YAsO3 (P21/c), at 300 K / ML-r²SCAN / isotopically pure lattice thermal conductivity: 4.9 W/mK
Ba2YCrS5 (Cmc2_1, #36), at 300 K / ML-r2SCAN+rVV10 / isotopically pure lattice thermal conductivity: 2.36 W/mK
SbSiAsO6 (P312), at 300 K / ML-r²SCAN / isotopically pure lattice thermal conductivity: 9.7 W/mK
BaSr2CaTe4 (P2/m, #10) / ML-r2SCAN+rVV10 / average lattice thermal conductivity κL at 300 K without isotope scattering (Boltzmann transport equation, r2SCAN): 4.7 W/mK